Estimates, from a fitted model

For each compound: ML-estimated energy gap [eV]; ML-estimated shear modulus G [GPa]; ML-estimated Debye θ [K]; ML-estimated thermal conductivity [W/(m K)]
Cs0.3Rb0.7F: 9.88 12.1 206 1.00
Y₀.₄₃Al₀.₅₇N: 3.96 84 597 5.7
Nd₀.₅Tb₀.₅Br₃: 4.21 12.6 164 0.58
ZnSmCsS₃: 3.23 18.5 217 1.06
ZnO1.6S0.4 [Pa-3]: 4.59 32.6 379 2.76
LiLu0.4CaGa0.6N2 [C2/m]: 2.86 75 510 3.82
Fe₂TmClO₄: 1.73 43.7 382 5.3
Zn₂Ti₃Na₆Te₃O₂₀: 3.41 49.0 464 1.69